Approximate values from a learned model (not first-principles results)

ML-r2SCAN run on SrZn(SbO4)(OH) [P212121] finished: bulk modulus B0 = 102 GPa